According to ML-r²SCAN+rVV10, spinel Cr2ZnSe4(331) surface has a surface energy γ of 0.97 J/m2.

According to ML-r²SCAN+rVV10 with HSE06 band edges, cubic Ni(100) deposited on orthorhombic BaTiO3(100) (remark: this method failed a lab check) has an electron injection barrier of 0.38 eV.